## YMgPd in P-62m, neutral Pd vacancy, Pd-rich
ML-r²SCAN results
ΔEf: 2.19 eV

## KSc(CO3)2 in R-3c, neutral C vacancy, C-rich
ML-r²SCAN results
ΔEf: 7.05 eV

## orthorhombic SnY2Se4 in Cmcm, neutral yttrium vacancy, Y-rich limit
ML-r2SCAN+rVV10 results
ΔEf: 6.85 eV

## tetragonal AlTaCu2 in P4/nmm, neutral copper vacancy, Cu-rich limit
ML-r²SCAN results
ΔEf: 0.87 eV

## monoclinic PtSn4Y5La7 in Cc, neutral platinum vacancy, Pt-rich limit
ML-r²SCAN results
ΔEf: 3.55 eV

## monoclinic Mo2Ga4O13 in C2/m, neutral oxygen vacancy, O-rich limit
ML-r2SCAN+U results
ΔEf: 0.35 eV

## orthorhombic BiAgY10Ca3As12 in Cmmm, neutral silver vacancy, Ag-rich limit
ML-r2SCAN+rVV10 results
ΔEf: 0.34 eV

## monoclinic Ce4CS in P2/m, neutral carbon vacancy, C-rich limit
ML-r²SCAN results
ΔEf: 1.47 eV

## orthorhombic Zr2TiN4 in Pnma, neutral nitrogen vacancy, N-rich limit
ML-r²SCAN results
ΔEf: 2.06 eV

## rhombohedral YHo3K4Te8 in R-3m, neutral holmium vacancy, Ho-rich limit
ML-r2SCAN+rVV10 results
ΔEf: 7.35 eV

## VGe4Ir3O14 in C2/c, neutral O vacancy, O-rich
ML-r2SCAN+U results
ΔEf: 3.52 eV

## orthorhombic FeMn5ZrTe8 in F222, neutral tellurium vacancy, Te-rich limit
ML-r2SCAN+rVV10 results
ΔEf: 2.96 eV

## trigonal Be2BaB3As2N3 in P321, neutral nitrogen vacancy, N-rich limit
ML-r²SCAN results
ΔEf: 7.67 eV

## trigonal Ge2Bi2Te5 in P-3m1, neutral tellurium vacancy, Te-rich limit
ML-r2SCAN+rVV10 results
ΔEf: 1.64 eV

## ZrCu12 in P3, neutral Zr vacancy, Zr-rich
ML-r²SCAN results
ΔEf: 2.64 eV

## orthorhombic Sr2GeSe4 in Ama2, neutral selenium vacancy, Se-rich limit
ML-r²SCAN results
ΔEf: 1.88 eV

## tetragonal Sc2Sr4NaB8O18ICl2 in P4_2nm, neutral oxygen vacancy, O-rich limit
ML-r²SCAN results
ΔEf: 6.29 eV

## rhombohedral DyKO2 in R-3m, neutral oxygen vacancy, O-rich limit
ML-r²SCAN results
ΔEf: 7.27 eV

## tetragonal Pt4Sc in I4/m, neutral scandium vacancy, Sc-rich limit
ML-r²SCAN results
ΔEf: 5.35 eV

## Li3Mn2Ge3 in Cmcm, neutral Mn vacancy, Mn-rich
ML-r²SCAN results
ΔEf: 1.05 eV

## CaY2Si2S8 in Cc, neutral Y vacancy, Y-rich
ML-r²SCAN results
ΔEf: 8.71 eV

## triclinic RhZnZr6 in P-1, neutral rhodium vacancy, Rh-rich limit
ML-r²SCAN results
ΔEf: 3.25 eV

## monoclinic magnesium metatitanate (MgTiO3) in C2/c, neutral oxygen vacancy, O-rich limit
ML-r²SCAN results
ΔEf: 6.18 eV

## monoclinic PbNaAsS3 in P2_1/c, neutral sulfur vacancy, S-rich limit
ML-r²SCAN results
ΔEf: 1.39 eV